These calculated values have been blurred a little, so none is exact

Compound	Space group	Case	Theory	Remark	Charge-state transition level (-1/0) under the CBM [eV]
monoclinic HfO2	P21/c	Zr on Hf's site next to interstitial F	approximate DFT-HSE06	the host may rearrange around Zr_Hf–F_i(0); Zr_Hf–F_i can rearrange into a lower defect	4.14